Output of a DFT surrogate for real and hypothetical materials (not calculations):

With ML-DFT (r2SCAN), we obtain for BaAgTiSe3 (space group Cmcm) a widest phonon gap of 7 cm-1.
Calculations on Sr2ZnPdO5 (space group Cmc2_1) with ML-DFT (r2SCAN) yield a widest phonon gap of 8 cm-1.
Calculations on LuNiO2 (space group P63/mmc) with ML-DFT (r2SCAN) yield a widest phonon gap of 86 cm-1.
With ML-DFT (r2SCAN), we obtain for LiNaGdNbO5 (space group P4/nmm) a widest phonon gap of 31 cm-1.
Calculations on NbFeGe (space group Pnma) with ML-DFT (r2SCAN) yield a widest phonon gap of 8 cm-1.
Calculations on Hf18Te17 (space group P4mm) with ML-DFT (r2SCAN) yield a widest phonon gap of 0 cm-1.
With ML-DFT (r2SCAN), we obtain for Ca4Sn3GeSe8 (space group R-3m) a widest phonon gap of 0 cm-1.
With ML-DFT (r2SCAN), we obtain for Fr2HfF6 (space group P-3m1) a widest phonon gap of 155 cm-1.
Calculations on TlAcSiS4 (space group P21) with ML-DFT (r2SCAN) yield a widest phonon gap of 117 cm-1.
With ML-r2SCAN+rVV10, we obtain for Ca2Sr2P2O (space group I4/mmm) a widest phonon gap of 12 cm-1.
Calculations on La2ScGaO6 (space group P21/c) with ML-DFT (r2SCAN) yield a widest phonon gap of 43 cm-1.
With ML-DFT (r2SCAN), we obtain for LiBaB3O6 (space group C222_1) a widest phonon gap of 127 cm-1.